| Crystal | Space group | Case | Theory | Specific surface energy [J/m2] |
|---|---|---|---|---|
| FeSb3S9 | P21 | (102) surface | ML-DFT (PBEsol) | 0.19 |
| Rb2TeCl2F4 | I4/mmm | (001) surface | ML-r²SCAN+rVV10 | 0.15 |
| KNa10Al11O22 | P-1 | (100) facet | ML-r2SCAN meta-GGA | 1.05 |
| Zr2GaSi | P21/m | (10-3) facet | ML-r2SCAN meta-GGA | 1.76 |
| TiSi3O8 | Immm | (001) surface | ML-r2SCAN meta-GGA | 1.07 |
| Ta2ScNb | Fm-3m | (211) facet | ML-r2SCAN meta-GGA | 1.95 |
| Ti2WAl | P4/mmm | (101) facet | ML-DFT (PBEsol) | 2.61 |
| CoPd2 | Immm | (010) facet | ML-r2SCAN meta-GGA | 1.69 |
| Ni2Ir5Au2 | P-3m1 | (01-11) facet | ML-r2SCAN meta-GGA | 1.84 |
| Ga2Ir3S4 | P21/c | (011) surface | ML-r2SCAN meta-GGA | 1.09 |
| SbTcTe | F-43m | (110) facet | ML-r2SCAN meta-GGA | 0.72 |
| HgZn2SiS5 | P1 | (1-10) facet | ML-r²SCAN+rVV10 | 0.52 |
| ScTiN2 | Fd-3m | (100) facet | ML-r2SCAN meta-GGA | 1.44 |
| SrLu5Ni2N6 | R-3m | (11-20) facet | ML-r2SCAN meta-GGA | 1.56 |
| MgGa4SiAs6 | I-42d | (110) facet | ML-r2SCAN meta-GGA | 0.70 |
| Rb2Si3GeAu6 | Pmmn | (011) surface | ML-r2SCAN meta-GGA | 0.56 |